Machine-learning estimates for possibly hypothetical materials (not first-principles results)

Calculations on tetragonal Ba4Sb2O(001) deposited on trigonal HfS2(0001), coincidence cell 2 with ML-r²SCAN+rVV10 with HSE06 band edges yield a VBO (Ba4Sb2O relative to HfS2) of 1.65 eV. Calculations on I4/mmm Ca4P2O(110) on P4/nmm SnO(001) with ML-r²SCAN+rVV10 with HSE06 band edges yield a VBO (Ca4P2O relative to SnO) of 0.17 eV.